Surrogate-model predictions

We ran ML-r2SCAN+rVV10 on the Mg (0001)/Pd2Ge (10-10) interface and found that its ideal work of separation is 2.37 J/m2.

We ran ML-r2SCAN+rVV10 on the PbF2 (110)/ZnTe (100) interface and found that its ideal work of separation is 0.61 J/m2.

When the Sn (110)/Sr2ZnN2 (110) interface is calculated with ML-r2SCAN+rVV10 (remark: this method failed a lab check: work of separation), the ideal work of separation is 0.84 J/m2.

When the MgB9N (0001)/Mg2Sn (111) interface is calculated with ML-r2SCAN+rVV10, the ideal work of separation is 1.02 J/m2.

When P63/mmc Ru(0001) on P21 Te2O5(100) is calculated with ML-r2SCAN+rVV10 (remark: this method failed a lab check: work of separation), the ideal work of separation is 2.48 J/m2.

We ran ML-r2SCAN+rVV10 on the Sr2Ge (001)/La2O2Te (102) interface and found that its ideal work of separation is 0.73 J/m2.

When the Ni3C (10-14)/V (100) interface is calculated with ML-r2SCAN+rVV10, the ideal work of separation is 5.95 J/m2.

When the PtSe2 (0001)/Nb3B4 (001) interface is calculated with ML-r2SCAN+rVV10, the ideal work of separation is 2.12 J/m2.